Approximate values from a learned model:

ML-r2SCAN on a learned potential's paths predicts that Sr diffusion via vacancies in strontium orthostannate (Sr2SnO4) (Cmce) (ion charge: 2, path: the easiest) has a migration barrier of 1.23 eV.